Machine-learning estimates, not calculations

Compound; Functional; Remark; Result
Pt6Si5 (001) (P21/m)/MoTe2 (0001) (P63/mmc) interface; ML-predicted r²SCAN+rVV10; this method failed a lab check: work of separation; work of separation (WoS) 1.25 J m-2
Cu3Au (111) coating on TaSi2 (10−11) (C40 type); ML-predicted r²SCAN+rVV10; this method has passed no lab check, and failed one on pairs that react; interfacial cleavage energy 2.95 J m-2